These calculated values have been blurred a little, so none is exact

crystalline InGaZnO4, with Ga and Zn ordered in rows, vacancy of In next to a vacancy of O by approximate HSE06 (remark: the host may rearrange around v_In–v_O(+2); a lower state of v_In–v_O(+2) may be missing; the host may rearrange around v_In(0)) => binding energy (positive if they attract) (v_In(0) + v_O(+2) → v_In–v_O(+2)) 0.91 eV
monoclinic ZrO2, Hf_Zr-N_O pair by approximate HSE06 => energy gain upon Hf_Zr(0) + N_O(-1) → Hf_Zr–N_O(-1) 0.12 eV
HfO2 in Pca21, La on the Hf site next to Mg at a Hf site by approximate HSE06 (remark: the host may rearrange around Mg_Hf(0)) => binding energy in the neutral charge state 1.22 eV
beta-Ga2O3 in C2/m, C on the O site paired with Si substituting for Ga by approximate HSE06 (remark: C_O–Si_Ga(+5) may not be converged) => energy lowering upon pairing, C_O(+4) + Si_Ga(+1) → C_O–Si_Ga(+5) -0.88 eV
wurtzite GaN in P63mc, Mn_Ga substitution paired with Sn replacing a Ga atom by approximate HSE06 => equilibrium binding energy at the valence band's top -1.12 eV
Hf0.5Zr0.5O2 in hafnia's polar orthorhombic form, with Hf and Zr in alternate (001) planes, V_Hf vacancy beside tungsten on the hafnium site by approximate HSE06 (remark: W_Hf–v_Hf can rearrange into a lower defect; v_Hf can rearrange into a lower defect; a level of W_Hf–v_Hf may be missing) => binding energy for W_Hf(+1) + v_Hf(-4) → W_Hf–v_Hf(-3) 1 eV
ZB InP, substitutional C on the P site directly beside Be at a site normally held by In by approximate HSE06 => pair binding energy at total charge -1 -0.04 eV
diamond (C), N_C-Si_C complex by approximate HSE06 => binding energy (positive if they attract) (Fermi level at the valence band's top) 1.44 eV
silicon, Se substituting for Si and a single Ge atom replacing Si side by side by approximate HSE06 => binding energy (positive if they attract) (Ge_Si(0) + Se_Si(+2) → Ge_Si–Se_Si(+2)) 0.05 eV
α-Al2O3, nearest-neighbour configuration of the Ca_Al substitutional defect and the Ca-on-Al substitution by approximate HSE06 => pair binding energy at total charge -1 0.24 eV
bulk 2H-MoS2, chlorine replacing a sulfur atom paired with selenium at a sulfur site by approximate HSE06 => Fermi-level-dependent binding energy at the valence band's top -0.05 eV
α-quartz SiO2 in P3221, Ga substituting for Si paired with a N atom occupying an O site by approximate HSE06 => binding energy evaluated at mid-gap 0.09 eV